Machine-learning estimates for real and hypothetical materials.

We ran ML-r²SCAN+rVV10 on non-crystalline Mg32Al26H42 (mass density 1.892 g cm⁻³) (remark: a learned potential made the glass; the potential biases the coordination) and found that its average coordination number is 5.9.

We ran ML-r²SCAN+rVV10 on a film of cubic GaSb(110) on orthorhombic InVO4(001) and found that its shortest distance across the interface is 1.87 Å.

We ran ML-r²SCAN+U and HSE06 on K2MnV2O7 (P-42_1m) and found that its max. shear d coefficient is 4.8 pC/N.

When ordered Sr0.5Ca0.5Te (R-3m) is calculated with ML-r²SCAN+rVV10, the gap to the next-higher conduction band is 1.97 eV.

When AgScS2 (P2_1/m) is calculated with ML-r2SCAN meta-GGA, the vibrational free energy F_vib at T = 100 K is 29.0 meV/atom.

When SmZrSbO6 (P-1) is calculated with ML-r2SCAN meta-GGA, the C11 is 272 GPa.

We ran ML-r2SCAN meta-GGA on KRbCrO4 (P2_1/m) and found that its formation energy per atom including spin-orbit coupling is -2.10 eV/atom.

We ran ML-r²SCAN+rVV10 on NaNbOCl4 (C2) and found that its valence-band separation E_v1 − E_v2 is 0.028 eV.

We ran ML-r2SCAN meta-GGA on CsH2AsO4 (P2_1) and found that its averaged LO-phonon energy E_LO is 40.5 meV.

When Pu9Cr6Se6S14 (C2/m) is calculated with ML-r2SCAN meta-GGA, the A_U is 0.37.

When SrAs2O4 (C2/m) is calculated with ML-HSE06 hybrid DFT, the predicted minimum direct band gap with spin-orbit coupling is 5.03 eV.

When Na3MoO3(PO4) (C2/m) (300 K) is calculated with ML-r2SCAN meta-GGA, the median phonon group velocity (heat-carrying modes) is 2.54 km s⁻¹.

We ran ML-r2SCAN meta-GGA on Ca2MgSn9 (P4/mmm) and found that its ρλ product along the least favorable axis is 19.7 ×10⁻¹⁶ Ω m².

When Mg(Al) in ordered In0.25Al0.75As (P-43m) is calculated with ML-r²SCAN, against HSE06's band edges, the depth ΔE of the deepest defect level from the closer of E_c and E_v is 0.187 eV.

When Cu(i) in BaIn2O4 (P2_1/c) is calculated with ML-r²SCAN with HSE06 band edges (remark: further charges may be stable), the (+/0) donor level below the conduction band is 0.02 eV.

When Na(XeF2)3(AsF6) (P21) is calculated with ML-r²SCAN+rVV10, the minimum phonon thermal conductivity is 0.403 W/m-K.